- zirconium-molybdenum-boron metallic glass (66 at.% Zr, 8 at.% Mo and 26 at.% B): ML-DFT (r2SCAN) (remark: a learned potential made the glass) formation energy relative to the pure elements -0.15 eV per atom
- Pd5In3–ZnO(000-1) interface: ML-DFT (r2SCAN) areal energy density of the interface 1.21 J m-2
- SrTeS3 (Pnma): ML-hybrid DFT (HSE06) electronic contribution to the dielectric constant 5.98
- Ru2Lu2Er4Li (I4/mmm): ML-PBEsol + spin-orbit coupling resistivity ρ at 300 K 44.3 μΩ-cm
- hexagonal Hf2S(0001)/tetragonal BaSrTi2O6(100) [perovskite (110)]: ML-r2SCAN+rVV10 with HSE06 band edges (remark: this method failed a lab check) n-type barrier height 0.01 eV
- lanthanum dialuminide (I4_1/amd), neutral vacant Al site, Al-rich regime: ML-DFT (r2SCAN) energy of formation 1.66 eV
- Al2CdTe4 (Pmm2), temperature: 300: ML-r2SCAN+rVV10 average lattice thermal conductivity κ_L at 300 K without isotope scattering (Boltzmann transport equation, r2SCAN) 4.1 W/(m·K)
- rhombohedral NaN3(11-20) with a rhombohedral CdCl2(0001) overlayer, coincidence cell 2: ML-r2SCAN+rVV10 (remark: this method failed a lab check) work of interfacial separation 0.17 J m-2
- HfGe–GaN(0001) interface: ML-r2SCAN with HSE06 band edges (remark: this method failed a lab check) n-type barrier height 0.66 eV
- Ta2ThMgO8 (C2/c): ML-hybrid DFT (HSE06) static relative permittivity 20.3
- a-Ti-B-O (cation ratio Ti:B = 59:41): ML-r2SCAN with HSE06's shift (remark: a learned potential made the glass; this method failed a lab check) estimated Tauc bandgap E_g 4.16 eV
- orthorhombic Cu2HgSiSe4(010) with a rhombohedral KNdS2(0001) overlayer: ML-r2SCAN+rVV10 (remark: this method failed a lab check) work of interfacial separation 0.24 J m-2